{"compound": "WZnN2", "space_group": "R3m", "method": "ML-r2SCAN, quasi-harmonic to first order", "r²SCAN orientation-averaged coefficient of linear thermal expansion at 300 K [×10⁻⁶ K⁻¹]": 6}
{"compound": "Sc5Si3Bi6P3", "space_group": "R3", "method": "ML-r2SCAN, quasi-harmonic to first order", "r²SCAN orientation-averaged coefficient of linear thermal expansion at 300 K [×10⁻⁶ K⁻¹]": 11}
{"compound": "Ga3Ge", "space_group": "Fm-3m", "method": "ML-r2SCAN, quasi-harmonic to first order", "r²SCAN orientation-averaged coefficient of linear thermal expansion at 300 K [×10⁻⁶ K⁻¹]": 27}
{"compound": "Ga8ZrC7", "space_group": "P-31m", "method": "ML-r²SCAN", "average linear thermal expansion coefficient at 300 K [×10⁻⁶ K⁻¹]": 7}